Properties predicted by machine learning for materials that may not exist (not first-principles results):

We ran ML-r2SCAN on intermetallic Ti3CoNi2Ga3 (P-62c) and found that its predicted band gap is 0.00 eV.